Approximate values from a learned model (not first-principles results).

ML-r2SCAN+rVV10 with HSE06 band edges run on I-4 Ti3Ge(100) on P42/nmc HfO2(001) (remark: this method failed a lab check) finished: n-type Schottky barrier = 1.40 eV